Estimates, from a fitted model

Columns: ML-estimated thermal conductivity [W/(cm K)]; ML-estimated volume per atom [Å³]; ML-estimated hardness [GPa]; ML-estimated formation enthalpy per atom [eV/atom]; ML-estimated highest optical mode frequency [meV]
CoI2O8 0.0256 14.6 3.19 -0.42 110
BaMgP2 0.0198 26 3.62 -1.01 48
Sb2HgS4 0.0084 25 0.75 -0.27 42
WI2O8 0.0130 14.8 3.27 -0.91 120
CsAg2.5Tl2.5Te3 0.00255 31 0.82 -0.39 18
Zn0.4Be0.6O 0.175 8.7 9.6 -2.60 110
EuTi3AlS3O18 0.0247 12.7 6.1 -2.53 160
Cr0.8Fe0.2P 0.066 12.6 8.4 -0.61 53
Si3Sb4O12 0.0357 14.5 7.0 -2.26 120
Cu3NbS3.74Se0.26 0.0331 20 3.42 -0.71 54
As4Ba2CaGa2 0.0107 27 3.67 -0.98 33
Cd0.98Be0.02Te 0.0326 33 0.71 -0.49 30
K0.96Rb0.04F 0.0433 19.5 0.302 -2.95 26
Co0.9504Ir0.0096Ta3S6 0.0362 17.2 6.7 -1.14 52
K3CrSb2S8 (C2/c) 0.0093 27 1.08 -0.82 54
Ba0.4Sr0.6O 0.0265 18.7 4.20 -2.98 37
Cd0.93Be0.07Te (F-43m) 0.0235 32 0.88 -0.49 39
Zn3Si2Te6 (P-31c) 0.0190 29 1.91 -0.35 55
SmCoSe2S6Cl 0.0134 24 2.25 -0.76 60
Zr0.93O0.2Se1.8 (P-3m1) 0.0399 24 2.25 -1.69 44
HoNaZnAs2 0.0229 22 3.58 -0.93 28
HfNF 0.062 12.2 12.0 -2.82 88
thulium hafnate (Tm2Hf2O7) 0.0181 12.8 12.9 -3.85 99
NaY(MoO4)2 0.0298 13.1 4.06 -2.53 110